# Estimates from a network trained on simulations for possibly hypothetical materials (not first-principles results)

compound & theory & remark & result \\
\hline
melt-quenched amorphous (Ta$_{2}$O$_{5}$)$_{0.492}$(Al$_{2}$O$_{3}$)$_{0.175}$(ZrO$_{2}$)$_{0.333}$ & ML-r²SCAN+rVV10 & a learned potential made the glass & dens. 6.59 g/cm^3 \\
In$_{0.625}$Al$_{0.375}$As$_{0.75}$P$_{0.25}$/In$_{0.625}$Al$_{0.1875}$Ga$_{0.1875}$As heterojunction (substrate: InP(110)) & ML-HSE06 with spin–orbit coupling & this method failed a lab check & conduction band discontinuity ΔE$_{c}$ (positive if higher in the second layer) -0.28 eV \\